{"compound": "ScRh₂", "space_group": "Fd3̄m", "system": "pair of Sc_Rh and Rh_Sc antisite defects, charge: 0", "method": "ML-r2SCAN", "energy to exchange two nearby atoms [eV]": 1.97}